All results below come from a machine-learned surrogate that estimates what the named method would give; none is a calculation or measurement. Some random noise has been added.

Evaluating the binding energy (positive if they attract) (between neutral defects) for Cd on Si's site next to interstitial Hf in 4H-SiC (P63mc) with ML-predicted HSE06 gives about 3.89 eV.
Within the ML-predicted HSE06 approximation, the pairing energy (neutral defects, positive if bound) for a vanadium-on-Sn substitution neighboring a Zn interstitial in rutile SnO2 (P42/mnm) takes the value 0.8 eV.
Entry for Si-site As paired with a Ta interstitial in zincblende SiGe (an ordered alloy): ML-predicted HSE06 binding energy of the complex (energy released on pairing) for neutral defects = about 0.3 eV.
The ML-predicted r2SCAN segregation energy for an extra molybdenum atom between lattice sites placed at the IrSi-on-SiGe(110) interface (remark: an idealized interface) is about -0.65 eV.
Entry for Zn on B's site next to interstitial N in BN (F-43m): ML-predicted HSE06 pair binding energy for neutral pair from neutral constituents (isolated defects minus complex) = 1.31 eV.
Density functional theory with ML-predicted r2SCAN+rVV10 puts the interfacial work of separation for Rh(001) on SiO2(0001) (quartz structure) with 11.7 atoms/nm² of oxygen between them (remark: this method failed a lab check: a work of adhesion's change between two substrates) at 0.4 J m⁻².
With ML-predicted r2SCAN+rVV10, the impurity-modified work of separation for Ti2N(110) (anti-rutile type) covered first with titanium at an areal density of 11.4 nm^-2 and then with Tl(0001) (remark: this method has passed no lab check, and failed one on pairs that react) is 2.7 J m⁻².
